1. monoclinic Zn6FeCu6Ir2 [C2/m]: ML-r²SCAN lead of parallel spins over the best other order -20 meV per magnetic atom